Estimates for ideal, clean interfaces

{"formula": "film of KDyS2(0001) on RbLuS2(0001)", "xc": "ML-r2SCAN+rVV10", "work of separation [J/m²]": 1.3}
{"formula": "Pm-3m LaPd3(111) on Pnma Ir2Si(001)", "xc": "ML-r2SCAN+rVV10", "work of separation [J/m²]": 3.2}
{"formula": "film of NiS(11-20) on ZrB2(10-11)", "xc": "ML-r2SCAN+rVV10", "work of separation [J/m²]": 2.5}
{"formula": "film of Co2B(211) on Bi(0001)", "xc": "ML-r2SCAN+rVV10", "work of separation [J/m²]": 1.5}
{"formula": "P63/mmc Ti2AlN(0001) on F-43m AlAs(111)A", "xc": "ML-r2SCAN+rVV10", "remark": "this method failed a lab check: work of separation", "work of separation [J/m²]": 2.9}
{"formula": "film of In(101) on hexagonal La(0001)", "xc": "ML-r2SCAN+rVV10", "work of separation [J/m²]": 2}
{"formula": "film of Bi(01-12) on Nb(110)", "xc": "ML-r2SCAN+rVV10", "work of separation [J/m²]": 2.5}
{"formula": "film of VN(100) on NaCl(100)", "xc": "ML-r2SCAN+rVV10", "remark": "this method failed a lab check: work of separation", "work of separation [J/m²]": 0.4}
{"formula": "Pt(001)–Pd2Si(10−11) (Fe2P type) interface", "xc": "ML-r2SCAN+rVV10", "remark": "this method has passed no lab check, and failed one on pairs that react", "work of separation [J/m²]": 3.7}
{"formula": "film of Sr2PdO3(001) on CaCN2(01-12)", "xc": "ML-r2SCAN+rVV10", "work of separation [J/m²]": 0.8}
{"formula": "Bi(0001)–TaC(001) (rock salt type) interface", "xc": "ML-r2SCAN+rVV10", "remark": "this method has passed no lab check, and failed one on pairs that react", "work of separation [J/m²]": 0.8}
{"formula": "film of NbSi2(10-11) on Ca2Si(001)", "xc": "ML-r2SCAN+rVV10", "remark": "this method failed a lab check: work of separation", "work of separation [J/m²]": 2}
{"formula": "film of PdTe(10-10) on TiSi2(001) (Cmcm)", "xc": "ML-r2SCAN+rVV10", "work of separation [J/m²]": 1.7}
{"formula": "P-421c Pd4S(110) on Pbca ZnAs(010)", "xc": "ML-r2SCAN+rVV10", "remark": "this method failed a lab check: work of separation", "work of separation [J/m²]": 2.6}
{"formula": "Mo(110) on LiYF4(101) (scheelite structure)", "xc": "ML-r2SCAN+rVV10", "remark": "this method failed a lab check: a work of adhesion's change between two substrates", "work of separation [J/m²]": 0.6}
{"formula": "Cu(111)–Li2CO3(001) (zabuyelite type) interface", "xc": "ML-r2SCAN+rVV10", "remark": "this method failed a lab check: a work of adhesion's change between two substrates", "work of separation [J/m²]": 0.4}